Estimated by a model fitted to DFT

β-Ga2O3, Mo_Ga-Zr_Ga complex | ML-predicted HSE06 | binding energy at E_F = the host's own trapped hole's level: -1.79 eV
SiO2 (space group P3221), N_O–V_O complex with charge +3, α-quartz | estimated r2SCAN | kinetic barrier to long-range diffusion: 3.3 eV
wurtzite GaN, Zr_Ga substitutional defect and Mn at a site normally held by Ga on neighbouring sites | ML-predicted HSE06 | fixed-charge binding energy (q = 0): 0.61 eV
α-Al2O3, Ca on Al's site next to I on O's site | ML-predicted HSE06 | neutral-state association energy: 7.71 eV
zinc-blende GaAs, F_As-N_As pair | ML-estimated HSE06 (remark: shallow levels aren't counted) | +1/0 level below the conduction band minimum: 0.68 eV
zinc-blende GaP, 1NN complex of the N interstitial with one Ge atom in place of a host Ga atom | ML-predicted HSE06 (remark: shallow levels aren't counted) | transition level above valence band (+1/0): 0.49 eV
4H-SiC, S_C-K_i pair | surrogate HSE06 (remark: shallow levels aren't counted) | transition level below conduction band (+3/+2): 1.19 eV
SiGe, ordered as zinc blende (the real alloy is random), C on the Si site next to a C interstitial | ML-predicted HSE06 | binding energy (positive if they attract) (between neutral defects): 1.35 eV
ZrSiO4 (space group I41/amd), 1NN complex of a single W atom replacing Si with Na substituting for Zr | ML-estimated HSE06 (remark: shallow levels aren't counted) | +1/-1 level, VBM-referenced: 1.03 eV
zinc-blende BN, Br_N-S_N pair | surrogate HSE06 (remark: shallow levels aren't counted) | thermodynamic +3/+1 level above the valence band: 3.95 eV
diamond, complex of O substituting for C and interstitial C at nearest-neighbour separation | ML-HSE06 | binding energy of the pair in charge state +2: 3.81 eV
baddeleyite (ZrO2), Y_Zr-C_i complex | ML-predicted HSE06 | binding energy evaluated at the conduction band's bottom: -0.2 eV